Values estimated by a neural network (not calculations):

GaRuIr₄ [Cmc2₁, No. 36] / ML-r²SCAN / rms Fermi velocity 2.99 ×10⁵ m/s
La2Ir3Ge5 [Ibam] / ML-r²SCAN / reflectance (633 nm) 43.5 %
LuIr₂Ga₂ [P4/nmm, No. 129] / ML-r²SCAN / Debye temperature of the mean phonon frequency 257 K
BiSBr (001) surface [Pnma, No. 62], from the bulk band edges / ML-HSE06 / electron affinity 4.46 eV
BaGa₂Si₂O₈ [C2/c, No. 15], Ti_Ga center / ML-HSE06 (remark: further charges may be stable) / transition level below conduction band (+1/0) 1.54 eV
Fe₂GeO₅ [Pnnm, No. 58] / ML-r²SCAN / mean phonon frequency 389 cm-1
Mg2Ag7Zn2 [Cmcm] / ML-r²SCAN / reflectance (dip in reflectance) 63.9 %
Sb₂S [C2/m, No. 12] / ML-r2SCAN+rVV10 / Young's modulus 48.7 GPa